{"formula": "cubic ZnS (100) on a Bi2OS2 (001) substrate", "xc": "ML-r2SCAN+rVV10 with HSE06 band edges", "valence-band offset (ZnS minus Bi2OS2) [eV]": -0.02}
{"formula": "SrMg2Bi2 (0001) on a Lu2WO6 (101) substrate", "xc": "ML-r2SCAN+rVV10 with HSE06 band edges", "valence-band offset (SrMg2Bi2 minus Lu2WO6) [eV]": 4.72}
{"formula": "BP (111)B on a Ge (111) substrate", "xc": "ML-r2SCAN+rVV10 with HSE06 band edges", "valence-band offset (BP minus Ge) [eV]": -0.77}
{"formula": "PbS (100) on a tetragonal ZrO2 (100) substrate, lattice match 3", "xc": "ML-r2SCAN+rVV10 with HSE06 band edges", "valence-band offset (PbS minus ZrO2) [eV]": 2.97}
{"formula": "LiF (100) on a PdMoO4 (001) [I41/a] substrate", "xc": "ML-r2SCAN+rVV10 with HSE06 band edges", "valence-band offset (LiF minus PdMoO4) [eV]": -1.93}
{"formula": "GaP (110) on a SnO2 (100) substrate", "xc": "ML-r2SCAN+rVV10 with HSE06 band edges", "valence-band offset (GaP minus SnO2) [eV]": 2.67}
{"formula": "CaO (100) on an IrF3 (0001) substrate", "xc": "ML-r2SCAN+rVV10 with HSE06 band edges", "valence-band offset (CaO minus IrF3) [eV]": -0.27}
{"formula": "tetragonal PbTiO3 (210) on a B6P (10-11) substrate", "xc": "ML-r2SCAN+rVV10 with HSE06 band edges", "valence-band offset (PbTiO3 minus B6P) [eV]": -0.75}
{"formula": "RbLaO2 (0001) on a Mg2Sn (111) substrate", "xc": "ML-r2SCAN+rVV10 with HSE06 band edges", "valence-band offset (RbLaO2 minus Mg2Sn) [eV]": -0.45}
{"formula": "RuSb2 (010) on a ZnSiN2 (010) substrate", "xc": "ML-r2SCAN+rVV10 with HSE06 band edges", "valence-band offset (RuSb2 minus ZnSiN2) [eV]": 1.94}
{"formula": "MgI2 (0001) on a K2S3 (110) substrate", "xc": "ML-r2SCAN+rVV10 with HSE06 band edges", "valence-band offset (MgI2 minus K2S3) [eV]": -2.26}
{"formula": "tetragonal ZrO2 (101) on a c-BN (110) substrate", "xc": "ML-r2SCAN+rVV10 with HSE06 band edges", "valence-band offset (ZrO2 minus BN) [eV]": -1.60}